Task: estimate the ML-HSE06 hybrid DFT result for amorphous Si43Y38Sr19 oxynitride with 22% N (remark: a learned potential made the glass).
Answer: predicted gap with tail states 4.25 eV

Task: estimate the ML-r2SCAN+rVV10 result for hexagonal Co(0001) grown on cubic HfO$_2$(111) (remark: this method failed a lab check).
Answer: work of separation 1.28 J/m²

Task: estimate the ML-r2SCAN meta-GGA result for a-Y$_{0.35}$Si$_{0.34}$Ta$_{0.31}$O$_{1.98}$ (remark: a learned potential made the glass).
Answer: formation energy -3.23 eV/atom

Q: What does ML-HSE06 hybrid DFT give for the (11-20) surface of InGa3Se4 [P63mc] (from the bulk band edges)?
A: The ionization energy is 5.42 eV.

Task: estimate the ML-r2SCAN meta-GGA result for Au$_4$RhBa [Pmma].
Answer: plasma frequency 3.36 eV

Task: estimate the ML-r2SCAN with HSE06 band edges result for the O self-interstitial (O$_{i}$) in MoRaO$_4$ [I4$_1$/a] (remark: further charges may be stable).
Answer: transition level above valence band (0/-1) 3.22 eV

Q: What does ML-r2SCAN+rVV10 give for cubic MgSe(100) grown on rhombohedral KErS$_2$(10$\bar{1}$4) (remark: this method failed a lab check)?
A: The work of separation is 0.70 J/m².

Task: estimate the ML-r2SCAN meta-GGA result for calcium niobium oxynitride (CaNbO$_2$N) [Cc].
Answer: static permittivity 53.4

Task: estimate the ML-r2SCAN+rVV10 with HSE06 band edges result for orthorhombic YCuS$_2$(101) covered by tetragonal InGaSb$_2$(100) [zincblende (110)].
Answer: valence offset (film less substrate) 1.44 eV

Task: estimate the ML-r2SCAN+rVV10 result for Au$_2$Ra$_2$N$_3$Cl$_9$ [P$\bar{1}$].
Answer: hole mass 4.9 m_e

Q: What does ML-r2SCAN+rVV10 with HSE06 band edges give for monoclinic Te$_2$O$_5$(001) covered by cubic CdF$_2$(111)?
A: The valence offset (film less substrate) is -1.36 eV.

Task: estimate the ML-r2SCAN meta-GGA result for InCuY$_2$Te$_4$ [Cmcm].
Answer: electronic permittivity by r2SCAN 11.2

Q: What does ML-r2SCAN meta-GGA give for the (10-10) surface of TiZr4N [P63/mmc]?
A: The work function is 3.60 eV.

Task: estimate the ML model of a dielectric-dependent hybrid + SOC result for the interface of YGaO$_3$ with K$_{0.5}$Na$_{0.5}$TaO$_3$, coherently strained to (001)-oriented Na$_{0.5}$Ag$_{0.5}$SbO$_3$ (remark: this method failed a lab check).
Answer: hole barrier from the first layer into the second 0.03 eV

Q: What does ML-r2SCAN+rVV10 give for Zn$_4$MgTe$_5$ [P3m1] (evaluated at temperature T = 300 K)?
A: The isotopically pure lattice thermal conductivity is 11.4 W/(m K).

Q: What does ML-r2SCAN+rVV10 with HSE06 band edges give for SnSe monolayer/Ag(110) (remark: this method failed a lab check)?
A: The electron barrier is 0.58 eV.